Machine-learning estimates, not calculations

formula; case; functional; remark; energy of the +2/+1 transition above the valence band top [eV]
crystalline InGaZnO4, with Ga and Zn ordered in rows; Li_In-Zr_Zn pair; surrogate HSE06; shallow levels aren't counted; 0.13